Estimates, from a fitted model

Here we consider Ge2NaO6Y, which has an ML-estimated average atomic volume of 13.6 Å³.